| Crystal | Symmetry | System | Functional | Remark | Result |
|---|---|---|---|---|---|
| (11-20) MgNi2Cu3 surface | P6/mmm | - | ML-RPBE | - | RPBE adsorption energy of H -0.5 eV |
| GaAl3Ge2SbAs3 | R3m | - | ML-r2SCAN meta-GGA | - | B0 68 GPa |
| YScMnF8 | P2_1/m | - | ML-r2SCAN+U and HSE06 | - | static dielectric constant κ 9 |
| two-layer CrBr3 slab | - | - | ML-r2SCAN+rVV10 | this method failed a lab check | separation energy per unit area 0.20 J/m² |
| LaYGa6 | P4/mmm | - | ML-r2SCAN meta-GGA | - | plasma energy 6.0 eV |
| Sm3V5Bi2O20 | P2_1/m | - | ML-r2SCAN meta-GGA | - | electronic contribution to the dielectric constant 4.5 |
| amorphous Hf93Y7 oxynitride with 24% N | - | - | ML-r2SCAN with HSE06's shift | a learned potential made the glass; this method failed a lab check | estimated E_Tauc 3.8 eV |
| Mg2Sn2N3P | C2 | phosphorus vacancy | ML-DD-RSH-CAM | further charges may be stable | (0/1-) thermodynamic transition level above the valence band edge 2.0 eV |
| (010) Er3Ca2Sb3 surface | Cmcm | - | an ML model of the study of adsorption in HSE06+D4 (starting from r2SCAN's structures) | - | energy change on nitrogen adsorption using the HSE06 hybrid functional with Grimme's D4 dispersion -1.6 eV |
| CsRbSiO3 | C2/m | - | ML-r2SCAN+rVV10 | - | estimated E_gap 4.5 eV |
| a-Zr0.55Si0.45O2 | - | - | ML-r2SCAN+rVV10 | a learned potential made the glass | density 4.0 g/cm3 |
| Li2CoSe2 | Ibam | - | ML-r2SCAN meta-GGA | - | electron band mass 5 m₀ |